Machine-learning estimates, not calculations

Compound, Functional, Remark, Work of separation [J/m²]
Mg(0001) on BiOCl(001) (matlockite structure), ML-predicted r2SCAN+rVV10, this method failed a lab check: a work of adhesion's change between two substrates, 0.3
La(111) on B-ended AlB2(0001) (aluminium diboride structure), ML-predicted r2SCAN+rVV10, "this method has passed no lab check, and failed one on pairs that react", 3.7
Pd(111) (Fm-3m) covered by Cu6Sn5(100) (C2/c), ML-predicted r2SCAN+rVV10, -, 3.2
P6/mmm LaGa2(10-12) on I41/amd MoB(001), ML-predicted r2SCAN+rVV10, -, 2.6
Ti3SiC2(0001) (P63/mmc) covered by NdPt2(111) (Fd-3m), ML-predicted r2SCAN+rVV10, -, 4.2
Li3P(10-10) (P63/mmc) covered by TiGe2(010) (Fddd), ML-predicted r2SCAN+rVV10, this method failed a lab check: work of separation, 0.9
Cs2PtC2(10-10) (P-3m1) covered by Ag2ZnSnS4(103) (I-42m), ML-predicted r2SCAN+rVV10, -, 0.7
NiO(100) (Fm-3m) covered by Pb2O3(10-1) (P21/c), ML-predicted r2SCAN+rVV10, -, 1.1
RbSmS2(11-20) (R-3m) covered by TaN(10-11) (P-62m), ML-predicted r2SCAN+rVV10, this method failed a lab check: work of separation, 1.4
Th3Sb4(110) (I-43d) covered by Ca3SiO(001) (Pnma), ML-predicted r2SCAN+rVV10, -, 1.2
LiPd(10-10) (P-6m2) covered by AlTi4N3(0001) (P63/mmc), ML-predicted r2SCAN+rVV10, -, 4.1
Pm-3m YZn(110) on C2/m TaSb2(001), ML-predicted r2SCAN+rVV10, -, 2.5
VIr3(110) (Pm-3m) covered by Ho(0001) (P63/mmc), ML-predicted r2SCAN+rVV10, -, 5
Ti-terminated 211 MAX-type Ti2SnC(0001) covered by NiAl(110), ML-predicted r2SCAN+rVV10, "this method has passed no lab check, and failed one on pairs that react", 4.1
P2/c MgWO4(110) on R-3c Ba3W2O9(01-12), ML-predicted r2SCAN+rVV10, -, 0.8
GeO2(100) (P42/mnm) covered by SrHCl(001) (P4/nmm), ML-predicted r2SCAN+rVV10, -, 0.3